Within ML-HSE06, rhombohedral SrBiS₂F [R3] is found to have a predicted band gap of 2.15 eV. Within ML-r2SCAN, YPO3 [C2] is found to have a mean electron effective mass of 1.59 m_e. Within ML-r2SCAN, the (001) facet of monoclinic ClF·HF [P2₁] is found to have an ionization energy of 8.08 eV. Within ML-r²SCAN+rVV10 with HSE06 band edges, the interface between Cu(111) and tetragonal zirconia-structured ZrO₂(001) is found to have an electron barrier of 1.17 eV. tetragonal GdY₅Al₇AsO₁₇ [P4/mmm] was studied in ML-r2SCAN, where its predicted band gap equals 0.43 eV. Within ML-r2SCAN, the (113) facet of tetragonal NbPd [P4/mmm] is found to have a work function of 4.23 eV. Within ML-r2SCAN, monoclinic La₇O₅F₁₁ [C2] (at 300 kelvin) is found to have an isotopically pure lattice thermal conductivity of 2.44 W/(m K). monoclinic CdSn₇(SCV)₈F₈ [Cm] was studied in ML-HSE06+D3, where its predicted band gap equals 0.45 eV. The neutral N vacancy in tetragonal Lu₃SiN₄F [I4/mcm] (nitrogen-rich environment) was studied in ML-r2SCAN, where its formation energy equals 4.37 eV. The (110) facet of orthorhombic Ra₄B₂ON₄ [Cmce] (from the bulk band edges) was studied in ML-r2SCAN, where its ionization energy equals 2.88 eV. Within ML-r²SCAN+D3, amorphous Sb27As13Si9Se51 (remark: a learned potential made the glass) is found to have a predicted gap without tail states of 1.57 eV. Within ML-r²SCAN+rVV10, tetragonal Ti₃Ge(101) deposited on hexagonal Pm(0001) (remark: this method failed a lab check) is found to have a work of separation of 2.72 J/m². Within ML-r²SCAN+rVV10, γ-Bi₂MoO₆(120) deposited on chalcopyrite AgGaTe₂(101) (remark: this method failed a lab check) is found to have a work of separation of 0.48 J/m². SiO₂/HfO₂ (amorphous, oxide dipole layer with Rb/Zr = 50/50) was studied in ML-r2SCAN (remark: a learned potential made the glass; this method failed a lab check; the HfO2 is largely crystalline), where its threshold shift equals -1.154 V. Ba5Sr2MgZn2 [P4/mbm] was studied in ML-r2SCAN, where its bulk modulus equals 13.8 GPa. orthorhombic MgNiPt₂S₆ [Cmmm] was studied in ML-r²SCAN+U, where its electronic permittivity equals 12.0. monoclinic Ba₃Sn₂MoO₉ [C2/m] was studied in ML-HSE06, where its predicted band gap equals 1.66 eV. Within ML-r2SCAN, BaNbAsRuW [Pmmm] is found to have a phonon-limited resistivity at 300 K of 52 μΩ cm. Within ML-r2SCAN, the La₂Ni₃/β-Ga₂O₃(100) metal-semiconductor junction is found to have an interface energy of -3.63 J/m². the junction between In₀.₁₂₅Ga₀.₈₇₅As₀.₃₇₅Sb₀.₆₂₅ and AlₓGa₁₋ₓSb (x = 0.3125), coherently strained to (001)-oriented GaSb was studied in ML-HSE06 + SOC (remark: this method failed a lab check), where its hole barrier from the first layer into the second equals 0.05 eV. Within ML-r²SCAN with HSE06 band edges, a Zn self-interstitial in monoclinic CsZnPO₄ [P2₁/c] (growth conditions most conducive to defect formation) (remark: further charges may be stable) is found to have a formation energy with Fermi level in mid gap of 1.64 eV. Within ML-r2SCAN, monoclinic Sn₄SiS₆ [Cc] is found to have a static dielectric constant of 25.4. Within ML-r²SCAN and r²SCAN+rVV10, orthorhombic K₂P₃ [Fmmm] is found to have a static dielectric constant of 7.2. Within ML-r2SCAN, the neutral Zn vacancy in tetragonal Sc₃Cu₂Zn [P4/mmm] (zinc-rich environment) is found to have a formation energy of 1.66 eV.